According to ML-r2SCAN with HSE06 band edges, TiRu on ZnO(10-10) (remark: this method failed a lab check) has an electron injection barrier of -0.18 eV.
According to ML-HSE06, amorphous As0.28Se0.72 (remark: a learned potential made the glass) has a predicted band gap excluding tail states of 2.16 eV.
At the ML-r2SCAN+rVV10 level, the Cu3Au(111)/ML MoSSe (Se side down) contact shows a work per unit area to rigidly separate the interface of 0.75 J m⁻².
At the ML-r2SCAN+rVV10 level, Zn(0001) on NaF(001) (rock salt structure) (remark: this method failed a lab check) shows a work of separation W_sep of 0.31 J m⁻².
At the ML-r2SCAN level, SrMgFe (C2/m) shows a plasma frequency of 2.71 eV.
According to ML-r2SCAN, Rb4HgIn2Sb20 (#131) (temperature: 300) has an isotropic average of the lattice thermal conductivity tensor at room temperature without isotopic disorder (phonon Boltzmann equation, r2SCAN meta-GGA) of 0.37 W/m-K.
At the ML-r2SCAN with HSE06 band edges level, O vacancy in Sr5Ca5Si6O22 (P-1) (in the growth that favours it most) (remark: further charges may be stable) shows a defect formation energy with E_F halfway between the VBM and CBM of 0.61 eV.
At the ML-r2SCAN level, a dilute Sn solute in Fe (#229) shows a solution energy relative to the elemental solute of 0.87 eV.
At the ML-r2SCAN+rVV10 level, Fddd TiGe2(001) on Fm-3m Pd(100) (remark: this method failed a lab check) shows a work of separation W_sep of 4.39 J m⁻².
At the ML-r2SCAN+U level, NaCu3Fe2O6 (#12) shows a ΔH_f of -1.27 eV per atom.
At the ML-r2SCAN+U level, MgMnGe2O6 (#146) shows an effective mass of electrons of 0.34 m0.
At the ML-r2SCAN+U level, MoFeLa2O6 (#160) shows an elastic shear modulus of 66 GPa.
According to an ML model of a dielectric-dependent hybrid + SOC, KTaO3/LaScO3 on NdScO3(001) (remark: this method failed a lab check) has a conduction band lineup (LaScO3 measured from KTaO3) of 2.53 eV.
According to ML-r2SCAN+rVV10, Li2HgSiSe4 (#111) has a m_h of 0.93 m0.
At the ML-r2SCAN+rVV10 with HSE06 band edges level, cubic LaRh2(100)/cubic BaZrO3(100) (remark: this method failed a lab check) shows an electron injection barrier of 0.89 eV.
According to ML-r2SCAN+rVV10, amorphous Ge53Te34Se9S4 (remark: a learned potential made the glass) has a formation energy of 0.04 eV per atom.
At the ML-r2SCAN+rVV10 level, Au and Ti on each other's sites in TiAuTe6 (#12) (charge: 0) shows a close anti-site pair energy of 1.01 eV.
According to ML-r2SCAN, a neutral O vacancy in FGe2O2 (I4/mmm) (O-rich) has an E_f of 3.54 eV.
At the ML-r2SCAN with HSE06 band edges level, ScNi2Ga on InGaP2(110) (remark: this method failed a lab check) shows an electron injection barrier of 0.61 eV.
At the ML-r2SCAN+rVV10 level, hexagonal HfB2(10-11)/chalcopyrite MgGeP2(100) (remark: this method failed a lab check) shows a work of separation W_sep of 2.10 J m⁻².
According to ML-r2SCAN+rVV10 with HSE06 band edges, Te on W's site in WTe2 (P63/mmc) (remark: further charges may be stable) has a (0/-) defect level above the top of the valence band of 0.81 eV.
According to ML-r2SCAN+D3, amorphous Ge0.47Te0.45S0.08 (remark: a learned potential made the glass) has a predicted band gap excluding tail states of 1.04 eV.
At the ML-r2SCAN level, Hf3Mg2Ta3 (C2/m) shows a bulk resistivity at room temperature of 79 micro-ohm cm.
At the ML-PBEsol level, the (112) surface of Ca4Sc6Sb5 (P4/nmm) shows a surface energy per unit area of 0.91 J m⁻².
At the ML-r2SCAN level, Sr3PtAl3Si2 (#189) shows a ΔH_f of -0.57 eV per atom.
At the ML-r2SCAN+rVV10 level, K6Th2TeS6 (#15) (remark: without LO-TO splitting) shows a highest optical phonon frequency at Γ of 286 cm⁻¹.
According to an ML model of a learned potential, amorphous aluminum silicon yttrium oxynitride (Si/(Al+Si+Y) = 0.44, Y/(Al+Si+Y) = 0.09, N/(N+O) = 0.07) has a ρ_mass of 2.86 g/cm3.
At the ML-HSE06 + SOC level, In0.9375Ga0.0625As0.5625P0.4375/In0.125Al0.8125Ga0.0625Sb on Al0.375Ga0.625Sb(001) (remark: this method failed a lab check) shows a conduction band lineup (In0.125Al0.8125Ga0.0625Sb measured from In0.9375Ga0.0625As0.5625P0.4375) of 1.25 eV.
According to ML-r2SCAN+rVV10, amorphous Y39Sc26Zr24La11 oxide (remark: a learned potential made the glass) has a mass density ρ_m of 5.10 g/cm3.
According to ML-r2SCAN, amorphous Si69La16Ca15 oxide (remark: a learned potential made the glass) has a total dielectric constant (electronic + ionic) of 8.1.
At the ML-r2SCAN+rVV10 level, Fm-3m Rh(110) on I-42m Ag2BaGeS4(100) (remark: this method failed a lab check) shows a work of separation W_sep of 2.16 J m⁻².
According to ML-r2SCAN, an amorphous SiO2/HfO2 gate stack with 75% La–25% Ga oxide dipole layer (remark: a learned potential made the glass; this method failed a lab check; the HfO2 is largely crystalline) has a ΔV_T of -0.517 V.